Surrogate-model predictions

According to ML-estimated HSE06, the Hf_Ga-V_Ga pair in zinc-blende GaAs (remark: shallow levels aren't counted) has a -1/-2 transition level relative to the CBM (downward) of 0.9 eV.

According to ML-predicted HSE06, Ge at a site normally held by Si directly beside Re substituting for Si in β-Si3N4 (remark: shallow levels aren't counted) has a charge transition level (-2/-3) below the conduction band minimum of 0.7 eV.

According to surrogate HSE06, a complex of substitutional Ba on the Si sublattice and a F atom at an interstitial site in low quartz (SiO2) (remark: shallow levels aren't counted) has a distance of the +1/0 level below the conduction band of 6.06 eV.

According to surrogate HSE06, a complex of an extra, interstitial hydrogen atom and a potassium atom at an interstitial site in C (Fd-3m) (remark: shallow levels aren't counted) has a ε(+2/+1) measured down from the conduction band edge of 4.77 eV.

According to ML-estimated HSE06, a Sc atom occupying a Si site beside Cd at a Zr site in zircon, ZrSiO4 (remark: shallow levels aren't counted) has a CBM-referenced depth of ε(+1/0) of 6.1 eV.

At the ML-estimated HSE06 level, Si at a Ce site beside a F atom occupying an O site in ceria (CeO2) (Fm-3m) (remark: shallow levels aren't counted) shows a transition level below conduction band (+2/+1) of 2.84 eV.

According to estimated HSE06, the C_Zr-V_Zr pair in monoclinic ZrO2 (remark: shallow levels aren't counted) has a +1/0 transition level relative to the CBM (downward) of 4.36 eV.

According to ML-estimated HSE06, Sc on B's site next to interstitial Li in bulk hexagonal BN (remark: shallow levels aren't counted) has a CBM-referenced depth of ε(+1/0) of 1.68 eV.

At the ML-HSE06 level, the first-neighbour pair formed by Mg at a site normally held by La and Ta on the Al sublattice in rhombohedral LaAlO3 (remark: shallow levels aren't counted) shows a transition level below conduction band (+1/0) of 0.74 eV.

At the estimated HSE06 level, P substituting for O paired with interstitial Fe at nearest-neighbour distance in Hf0.5Zr0.5O2 in hafnia's polar orthorhombic form, with Hf and Zr in alternate (001) planes (remark: shallow levels aren't counted) shows a ε(+1/0) measured down from the conduction band edge of 2.42 eV.

At the surrogate HSE06 level, the As-on-Ti substitution next to the Ca-on-Ti substitution in anatase TiO2 (remark: shallow levels aren't counted) shows a charge transition level (+1/-1) below the conduction band minimum of 2.41 eV.

According to estimated HSE06, the Al-on-B substitution immediately neighbouring Zn substituting for B in cubic BAs (F-43m) (remark: shallow levels aren't counted) has a transition level below conduction band (+1/-1) of 1.65 eV.